These calculated values have been blurred a little, so none is exact

Calculations on the (N_O–Ga_i) defect complex in monoclinic gallium oxide with approximate HSE06 hybrid DFT (remark: N_O–Ga_i(+4) may not be converged) yield a binding energy Eb (> 0 is attractive) for Fermi level at the host's own trapped hole's level of -2.84 eV.
Calculations on the (As_C–V_C) defect complex in diamond (carbon) with approximate HSE06 hybrid DFT yield a (0/−) charge transition level below the CBM of 3.42 eV.
With approximate HSE06 hybrid DFT, we obtain for the (Ga_Mg–H_i) defect complex in rock salt magnesium oxide a binding energy Eb (> 0 is attractive) for neutral defects of 2.49 eV.
Calculations on the (V_Si–V_Si) defect complex in 3C-silicon carbide with approximate HSE06 hybrid DFT (remark: v_Si–v_Si(0) can rearrange into a lower defect; v_Si can rearrange into a lower defect) yield a binding energy Eb (> 0 is attractive) for neutral defects of 0.9 eV.
Calculations on the (Ta_Sn–Zn_Sn) defect complex in rutile tin dioxide with approximate HSE06 hybrid DFT yield a binding energy Eb (> 0 is attractive) for (Ta_Sn-Zn_Sn)^0 formed from Ta_Sn^+ + Zn_Sn^- of 0.91 eV.
With approximate HSE06 hybrid DFT, we obtain for the (C_O–Mg_In) defect complex in bixbyite indium oxide (remark: C_O–Mg_In(+5) may not be converged; C_O(+6) may not be converged) a binding energy Eb (> 0 is attractive) for (C_O-Mg_In)^5+ formed from C_O^6+ + Mg_In^- of 3.52 eV.
With approximate HSE06 hybrid DFT, we obtain for the (V_O–V_O) defect complex in monoclinic hafnium oxide a binding energy Eb (> 0 is attractive) for (V_O-V_O)^3- formed from V_O^2- + V_O^- of 0.55 eV.
Calculations on the (B_Be–B_Be) defect complex in wurtzite beryllium oxide (P63mc) with approximate HSE06 hybrid DFT yield a (2+/0) charge transition level above the VBM of 5.84 eV.
With approximate HSE06 hybrid DFT, we obtain for the (C_O–C_O) defect complex in HZO (HfZrO4) (Pc) (ordered alloy) (remark: a level of C_O–C_O may be missing) a binding energy Eb (> 0 is attractive) for (C_O-C_O)^2- formed from C_O^2- + C_O^0 of 2.54 eV.
Calculations on the (Si_Y–Si_Y) defect complex in bixbyite yttrium oxide with approximate HSE06 hybrid DFT (remark: the host may rearrange around Si_Y–Si_Y(0)) yield a binding energy Eb (> 0 is attractive) for neutral defects of 2.09 eV.
Calculations on the (B_Ge–In_Ge) defect complex in diamond-cubic germanium (Fd-3m) with approximate HSE06 hybrid DFT yield a binding energy Eb (> 0 is attractive) for (B_Ge-In_Ge)^2- formed from B_Ge^- + In_Ge^- of -0.12 eV.
With approximate HSE06 hybrid DFT, we obtain for the (Ge_Si–V_Si) defect complex in β-silicon nitride (remark: Ge_Si–v_Si can rearrange into a lower defect; v_Si can rearrange into a lower defect) a binding energy Eb (> 0 is attractive) for (Ge_Si-V_Si)^0 formed from Ge_Si^0 + V_Si^0 of 0.17 eV.
With approximate HSE06 hybrid DFT, we obtain for the (S_Si–Cl_i) defect complex in c-silicon a (+/0) charge transition level above the VBM of 1.7 eV.
Calculations on chlorine diffusing interstitially in zinc blende indium phosphide (charge state -1) with approximate r2SCAN meta-GGA yield a barrier to long-range migration in three dimensions of 1 eV.
With approximate HSE06 hybrid DFT, we obtain for Zr on La's site next to a vacancy of La in hexagonal La2O3 (P-3m1) (remark: the host may rearrange around Zr_La–v_La(+1); the host may rearrange around Zr_La–v_La(0)) a (+/0) charge transition level above the VBM of 0.33 eV.
Calculations on the (V_Zn–V_Zn) defect complex in IGZO (InGaZnO4) (P2/m) (ordered alloy) with approximate HSE06 hybrid DFT (remark: v_Zn–v_Zn(0) can rearrange into a lower defect; v_Zn–v_Zn can rearrange into a lower defect; the host may rearrange around v_Zn(0)) yield a binding energy Eb (> 0 is attractive) for neutral defects of 2.24 eV.